* Ti<sub>8</sub>ZnAg<sub>2</sub> [C2/m, No. 12]: ML-r²SCAN universal anisotropy index (5G_V/G<sub>R</sub> + K<sub>V</sub>/K<sub>R</sub> − 6) 1.30
* RaRu2Zn2 [I4/mmm]: ML-r²SCAN universal anisotropy index (5G_V/G<sub>R</sub> + K<sub>V</sub>/K<sub>R</sub> − 6) 1.52
* Hf<sub>5</sub>Zr<sub>3</sub>V<sub>2</sub>Ni<sub>2</sub>C<sub>6</sub> [Cmcm, No. 63]: ML-r²SCAN universal anisotropy index (5G_V/G<sub>R</sub> + K<sub>V</sub>/K<sub>R</sub> − 6) 0.099
* Ti<sub>2</sub>VSiMoC<sub>2</sub> [I4/mmm, No. 139]: ML-r²SCAN universal anisotropy index (5G_V/G<sub>R</sub> + K<sub>V</sub>/K<sub>R</sub> − 6) 0.48
* SrAl2Si2 [P-3m1]: ML-r²SCAN universal anisotropy index (5G_V/G<sub>R</sub> + K<sub>V</sub>/K<sub>R</sub> − 6) 0.273
* TaGaAg4Sb2F16 [C2/m]: ML-r²SCAN universal anisotropy index (5G_V/G<sub>R</sub> + K<sub>V</sub>/K<sub>R</sub> − 6) 3.4
* La4Sc2FeAg3Pt [Pmm2]: ML-r²SCAN universal anisotropy index (5G_V/G<sub>R</sub> + K<sub>V</sub>/K<sub>R</sub> − 6) 0.85
* LaYZn2As2O2 [P4mm]: ML-r²SCAN universal anisotropy index (5G_V/G<sub>R</sub> + K<sub>V</sub>/K<sub>R</sub> − 6) 1.56
* Y5CuZn4 [P4/mmm]: ML-r²SCAN universal anisotropy index (5G_V/G<sub>R</sub> + K<sub>V</sub>/K<sub>R</sub> − 6) 0.31
* Co3GaC [Pm-3m]: ML-r²SCAN universal anisotropy index (5G_V/G<sub>R</sub> + K<sub>V</sub>/K<sub>R</sub> − 6) 0.32
* BaIr<sub>2</sub>PdCu<sub>4</sub> [R-3m, No. 166]: ML-r²SCAN universal anisotropy index (5G_V/G<sub>R</sub> + K<sub>V</sub>/K<sub>R</sub> − 6) 4.8
* MnPt<sub>2</sub>Zn<sub>2</sub> [Cmmm, No. 65]: ML-r²SCAN universal anisotropy index (5G_V/G<sub>R</sub> + K<sub>V</sub>/K<sub>R</sub> − 6) 0.90
* Ca<sub>3</sub>GaAlSn<sub>2</sub> [Imm2, No. 44]: ML-r²SCAN universal anisotropy index (5G_V/G<sub>R</sub> + K<sub>V</sub>/K<sub>R</sub> − 6) 0.31
* Sn<sub>2</sub>Te<sub>3</sub> [P-31m, No. 162]: ML-r2SCAN+rVV10 universal anisotropy index (5G_V/G<sub>R</sub> + K<sub>V</sub>/K<sub>R</sub> − 6) 2.68
* LuBi<sub>3</sub>O<sub>6</sub> [P31c, No. 159]: ML-r²SCAN universal anisotropy index (5G_V/G<sub>R</sub> + K<sub>V</sub>/K<sub>R</sub> − 6) 0.71
* BVMn<sub>2</sub> [P4/mmm, No. 123]: ML-r²SCAN universal anisotropy index (5G_V/G<sub>R</sub> + K<sub>V</sub>/K<sub>R</sub> − 6) 0.218